amorphous P3Te72Se25 by ML-r2SCAN with HSE06's shift (remark: a learned potential made the glass; this method failed a lab check) -> estimated optical band gap E_g from the Tauc plot 0.57 eV
amorphous Ge30As21Te44Se5 by ML-r2SCAN+rVV10 (remark: a learned potential made the glass) -> formation energy E_f 0.06 eV per atom
ordered Cs1.5Na1.5Ca6GaAs6 in P-62m by ML-r2SCAN+rVV10 -> average electron effective mass 0.34 m_0
La4Mg3Sc8Te15 in P-6m2 by ML-r2SCAN+rVV10 -> estimated bandgap energy 0.00 eV